- cubic K₃BiSe₃ [P2₁3, #198]: ML-r2SCAN+rVV10 Debye temperature of the mean phonon frequency 203 K
- orthorhombic IIrSi [Pnma, #62]: ML-DFT-r2SCAN Debye temperature of the mean phonon frequency 384 K
- Sr6As6S5O10 [P21/c]: ML-DFT-r2SCAN Debye temperature of the mean phonon frequency 508 K
- tetragonal Rb₂V₃O₈ [P4bm, #100]: ML-r2SCAN+U Debye temperature of the mean phonon frequency 693 K
- Mn3V2O8 [Cmce]: ML-r2SCAN+U Debye temperature of the mean phonon frequency 701 K
- orthorhombic NaHgCl₃ [Pnma, #62]: ML-r2SCAN+rVV10 Debye temperature of the mean phonon frequency 251 K
- tetragonal MnSiRuO₆ [P4₂nm, #102]: ML-r2SCAN+U Debye temperature of the mean phonon frequency 889 K
- monoclinic BiB₅O₈(OH)₂ [C2, #5]: ML-DFT-r2SCAN Debye temperature of the mean phonon frequency 1453 K
- tetragonal Mg₂Al₂₅ [P-4n2, #118]: ML-DFT-r2SCAN Debye temperature of the mean phonon frequency 421 K
- monoclinic Ca₃CeZr₂N₆ [C2/m, #12]: ML-DFT-r2SCAN Debye temperature of the mean phonon frequency 586 K
- orthorhombic BeMnO₂ [Pna2₁, #33]: ML-r2SCAN+U Debye temperature of the mean phonon frequency 859 K
- Na2Sb2PdSe2O14 [P312]: ML-r2SCAN+U Debye temperature of the mean phonon frequency 780 K
- orthorhombic Ni₂Mn₃O₈ [Pmn2₁, #31]: ML-r2SCAN+U Debye temperature of the mean phonon frequency 801 K
- KBaSnNbO6 [F-43m]: ML-DFT-r2SCAN Debye temperature of the mean phonon frequency 604 K
- Ag3Pb2Ge3P6 [I-43m]: ML-DFT-r2SCAN Debye temperature of the mean phonon frequency 363 K
- orthorhombic K₄Bi₃AuSe₈ [Pmm2, #25]: ML-DFT-r2SCAN Debye temperature of the mean phonon frequency 201 K